Estimates for ideal, clean interfaces

## cubic Laves phase YNi2(111) covered by hexagonal niobium disilicide (0001)
ML-r2SCAN+rVV10 results
work of separation W_sep: 3.6 J/m²

## calcium(111) on an orthorhombic perovskite-type sodium tantalate (010) substrate
ML-r2SCAN+rVV10 results
remark: this method failed a lab check: a work of adhesion's change between two substrates
work of separation W_sep: 1.1 J/m²

## P4/mmm NbIr(110) on I-42d MgSiAs2(101)
ML-r2SCAN+rVV10 results
remark: this method failed a lab check: work of separation
work of separation W_sep: 2.9 J/m²

## zircon-type tantalum borate (100) covered by triclinic Nb2Se9(001)
ML-r2SCAN+rVV10 results
work of separation W_sep: 1.1 J/m²

## α-Ta(110) covered by hexagonal praseodymium(0001)
ML-r2SCAN+rVV10 results
work of separation W_sep: 2.9 J/m²

## cubic Sc3InN(100) covered by hexagonal dysprosium(0001)
ML-r2SCAN+rVV10 results
work of separation W_sep: 2.2 J/m²

## half-Heusler ZrCoBi(110) covered by rutile iridium oxide (100)
ML-r2SCAN+rVV10 results
remark: this method failed a lab check: work of separation
work of separation W_sep: 4 J/m²

## monoclinic yttrium tantalate (010) covered by tetragonal Hf2Ge(101)
ML-r2SCAN+rVV10 results
remark: this method failed a lab check: work of separation
work of separation W_sep: 1.4 J/m²

## zircon-type calcium chromate (100) covered by tetragonal iron platinum (101)
ML-r2SCAN+rVV10 results
remark: this method failed a lab check: work of separation
work of separation W_sep: 0.9 J/m²

## tin selenide (100) (Pnma) covered by tetragonal Cs2HgO2(101)
ML-r2SCAN+rVV10 results
work of separation W_sep: 0.2 J/m²

## cubic yttrium dihydride (110) covered by fcc gold(111)
ML-r2SCAN+rVV10 results
work of separation W_sep: 2.2 J/m²

## β-Mo2N(001) covered by hexagonal YGa2(0001)
ML-r2SCAN+rVV10 results
work of separation W_sep: 2.5 J/m²

## hexagonal manganese arsenide (10-10) covered by cubic Laves phase ZrW2(100)
ML-r2SCAN+rVV10 results
work of separation W_sep: 3.2 J/m²

## trigonal MgAl2C2(10-11) covered by L10 NbIr(110)
ML-r2SCAN+rVV10 results
remark: this method failed a lab check: work of separation
work of separation W_sep: 2.8 J/m²

## tetragonal Ti5Te4(100) covered by orthorhombic Ir2Si(010)
ML-r2SCAN+rVV10 results
work of separation W_sep: 1.4 J/m²

## P63/mmc Mg(10-10) on P-6m2 LiPd(0001)
ML-r2SCAN+rVV10 results
work of separation W_sep: 2.7 J/m²